Estimates, from a fitted model

# ML-estimated band gap energy [eV]
GdAl3S6: 2.9
Nd3Ga0.4Al0.6CuS7: 2.4
Ce0.0015Gd0.9985AlO3: 7.1
Cd2PtO4: 1.8
ZnCu2C2S2O2: 3.0
In4SnS7 (space group Pc): 2.2
Li0.2Na0.8Cl (space group Fm-3m): 8.3
TaVS3: 0.06